At the ML-DFT (r2SCAN) level, Th3Pt4Sn4 (#107) shows a ΔEf of -1.0 eV/atom.
At the ML-DFT (r2SCAN) level, Au at infinite dilution in Pt shows a dissolution energy from the elemental solute of 0.2 eV.
According to ML-r2SCAN+rVV10, C14H18CdO12S2 (#2) has a hole effective mass mp* of 6 m_0.
According to ML-DFT (r2SCAN), Mg7Ag2Au2 (C2/m) has a plasma frequency ωp of 6.1 eV.
According to ML-hybrid DFT (HSE06), a Te atom occupying a Bi lattice site in BiSb3O9 (#11) (remark: further charges may be stable) has a donor level (0/+1) above Ev of 2.6 eV.
At the ML-r2SCAN+rVV10 with HSE06 band edges level, the Cr (110)/1L PtSe2 contact (remark: this method failed a lab check) shows an n-type barrier height of 1.2 eV.
At the ML-r2SCAN with hybrid band edges level, the a-Sn0.8Hf0.2O1.22N0.52/1L MoTe2 interface (remark: a learned potential made the glass; this method failed a lab check) shows a conduction-band offset ΔEc (Sn0.8Hf0.2O1.22N0.52 minus MoTe2) of -0.4 eV.
At the ML-DFT (r2SCAN) level, the (100) HfTi2InC surface (#123) shows a work function φ of 3.8 eV.
According to an ML model of the study of a defect (r2SCAN+rVV10, against HSE06's band edges, with one trapped carrier's self-interaction removed), Na on Hg's site in HgWO4 (Pca21) (remark: further charges may be stable) has a ΔEf of the defect at midgap under optimal growth conditions for its formation of 0.7 eV.
At the ML model of a dielectric-dependent hybrid+SOC level, PbSn0.75Ti0.25O3/PbHfO3 on LaScO3(001) (remark: this method failed a lab check) shows an Ev(PbSn0.75Ti0.25O3) - Ev(PbHfO3) of -0.2 eV.
According to ML-DFT (r2SCAN), ScPd2Ga on top of β-Ga2O3 (100) has an energy per unit interface area of -1.7 J m⁻².
At the ML-r2SCAN+rVV10 level, amorphous silicon hafnium oxynitride (Hf/(Si+Hf) = 0.31, N/(N+O) = 0.25) (remark: a learned potential made the glass) shows a mass density ρm of 4.7 g/cc.
At the ML-DFT (r2SCAN) level, Mg2TiZn3Co6Ir17 (#26) shows a plasma frequency ωp of 2.6 eV.
At the ML-hybrid DFT (HSE06) level, Li on Ca's site in NaCaAlF6·H2O (P21/c) (remark: further charges may be stable) shows an acceptor level (-1/0) above Ev of 1.5 eV.
According to ML-DFT (r2SCAN), Mn7Ge4 (#160) has a K0 of 74 GPa.
At the ML-DFT (r2SCAN) level, CdF2 (#14) (at T = 300 K) shows a κL (isotopically pure) of 2.7 W m-1 K-1.